# ML estimates for known or invented materials (not calculations)

ML-r²SCAN+rVV10 with HSE06 band edges run on Pbcn Mo2C(010) on Pc Ag2ZnSiS4(010), fit 2 (remark: this method failed a lab check) finished: n-type SBH = 1.3 eV
ML-r²SCAN with HSE06 band edges run on BeZnSi2As4 (I-4), B on As's site, in the growth that favours it most (remark: further charges may be stable) finished: ΔHf (EF = E_VBM + Eg/2) = 2.1 eV